Estimated by a model fitted to DFT

At the estimated HSE06 level, a nearest-neighbor pair of interstitial N and a F_i interstitial in 4H-SiC (remark: shallow levels aren't counted) shows a transition level above valence band (+2/+1) of 0.85 eV.